Neural-network predictions (not first-principles results)

ZnP2 (zinc diphosphide) (P2, #3), neutral zinc-site vacancy, Zn-rich conditions by ML-r2SCAN -> formation enthalpy 2.9 eV
CaAl2S4 (calcium thioaluminate) (Pnma, #62), neutral sulfur-site vacancy, S-rich conditions by ML-r2SCAN -> formation enthalpy 3.9 eV
Hf24 Ir1 O47 (P1, #1), neutral oxygen-site vacancy, O-rich conditions by ML-r2SCAN -> formation enthalpy 3.9 eV
Ca5 Cd2 Cu1 Li1 (P4/mmm, #123), neutral cadmium-site vacancy, Cd-rich conditions by ML-r2SCAN -> formation enthalpy 1.0 eV